Approximate values: calculated results with some random noise added.

The approximate DFT (r2SCAN) value of the E_m (3D) for He hopping between interstitial positions in Ta (Im-3m, No. 229, bcc) is 0.1 eV.
Turning to migration of the Re_Ti–V_Ti pair in Ti (P63/mmc, No. 194, hcp), the approximate DFT (r2SCAN) migration energy in the (0 0 1) plane amounts to 0.79 eV.
This section concerns Zn migration by the interstitial mechanism in MgO (Fm-3m, rock-salt, charge 0), whose E_m (3D) in approximate hybrid DFT (HSE06) is 1.24 eV.
The approximate DFT (r2SCAN) E_m (3D) for migration of the N_O–V_O pair in O3SrTi (I4/mcm, No. 140, tetragonal, singly positive) (remark: The test that the top is a first-order saddle didn't settle) is about 1.6 eV.
